Predictions of a model fitted to DFT for known or invented materials

Ti2TaO2N (space group Pm, monoclinic), neutral vacant O site (VO), O-rich / ML-r²SCAN / E_f 5.51 eV
Ga2GeS (space group I-42d), neutral S vacancy, S-rich / ML-HSE / E_f 3.42 eV
Ho2SbO2 (space group I4/mmm, tetragonal), neutral vacant O site (VO), O-rich / ML-r²SCAN+U / E_f 6.31 eV
AgBe2PS4 (space group Pmn21, orthorhombic), neutral vacant S site (VS), S-rich / ML-r²SCAN / E_f 2.00 eV
Ca2Si5N8 (space group Pmn21), neutral N vacancy, N-rich / ML-r²SCANh / E_f 4.75 eV
Nb3Sn4SbAu2 (space group P4/mbm, tetragonal), neutral vacant Nb site (VNb), Nb-rich / ML-r²SCAN / E_f 1.07 eV
Sr2Ir3O8 (space group C2/m, monoclinic), neutral vacant O site (VO), O-rich / ML-r²SCAN / E_f 3.11 eV
GdMo2SbO9 (space group C2/c), neutral Sb vacancy, Sb-rich / ML-r²SCAN / E_f 5.81 eV
Y4BiTe3 (space group I4/mmm, tetragonal), neutral vacant Y site (VY), Y-rich / ML-r²SCAN+rVV10 / E_f 0.46 eV
Sr2CoTiO6 (space group Fm-3m), neutral O vacancy, O-rich / ML-r²SCAN+U / E_f 0.99 eV
Ag2AuPS4 (space group I-4, tetragonal), neutral vacant S site (VS), S-rich / ML-r²SCAN / E_f 1.23 eV
Ir2PdAl3 (space group P4/mmm, tetragonal), neutral vacant Pd site (VPd), Pd-rich / ML-r²SCAN / E_f 1.21 eV
ZrSiMg (space group F-43m, cubic), neutral vacant Mg site (VMg), Mg-rich / ML-DFT-LDA / E_f 0.58 eV
Y8Ho2Fe2RhAu3 (space group Amm2, orthorhombic), neutral vacant Au site (VAu), Au-rich / ML-r²SCAN / E_f 2.25 eV
ZnCd3Nb4O14 (space group R-3m, rhombohedral), neutral vacant O site (VO), O-rich / ML-HSE / E_f 4.01 eV
BaLa3Cr3TiO12 (space group P2/c, monoclinic), neutral vacant Ti site (VTi), Ti-rich / ML-r²SCAN+U / E_f 10.11 eV
HgMoAs3O8 (space group P63, hexagonal), neutral vacant O site (VO), O-rich / ML-r²SCAN / E_f 2.68 eV
Sr3BaIrO6 (space group R-3c), neutral Ba vacancy, Ba-rich / ML-r²SCAN / E_f 4.78 eV
CaMgS2 (space group Pmmn, orthorhombic), neutral vacant S site (VS), S-rich / ML-r²SCAN / E_f 4.99 eV
Ca3Y2Cr3O16 (space group P422), neutral Ca vacancy, Ca-rich / ML-r²SCAN / E_f 10.00 eV
InYAs2 (space group I-42d, tetragonal), neutral vacant In site (VIn), In-rich / ML-r²SCAN+rVV10 / E_f 3.29 eV
SmIn3S6 (space group P21/m, monoclinic), neutral vacant S site (VS), S-rich / ML-r²SCAN+rVV10 / E_f 2.13 eV
Zn3B3As2S9 (space group I4/mcm, tetragonal), neutral vacant Zn site (VZn), Zn-rich / ML-r²SCAN / E_f 1.47 eV
LaPdBi (space group Pnma, orthorhombic), neutral vacant Bi site (VBi), Bi-rich / ML-r²SCAN / E_f 2.94 eV
La2CoTiO6 (space group R-3, rhombohedral), neutral vacant Co site (VCo), Co-rich / ML-r²SCAN+U / E_f 3.44 eV
MgGa2C2 (space group P-3m1, trigonal), neutral vacant Ga site (VGa), Ga-rich / ML-r²SCAN / E_f 2.86 eV
CdAl2S4 (space group I-4), neutral S vacancy, S-rich / ML-r²SCAN+rVV10 / E_f 3.54 eV
Ca5V5Cr2Ga5Fe5 (space group C2/m), neutral Fe vacancy, Fe-rich / ML-r²SCAN+rVV10 / E_f 1.18 eV
potassium thiogallate (KGaS2) (space group Pna21, orthorhombic), neutral vacant S site (VS), S-rich / ML-r²SCAN / E_f 2.80 eV
YHf6Ge6 (space group Amm2), neutral Y vacancy, Y-rich / ML-r²SCAN / E_f 3.36 eV
CoMnTi2O6 (space group R3, rhombohedral), neutral vacant O site (VO), O-rich / ML-r²SCAN+U / E_f 5.72 eV
Ga2TeS2 (space group I41md, tetragonal), neutral vacant S site (VS), S-rich / ML-r²SCAN+rVV10 / E_f 2.65 eV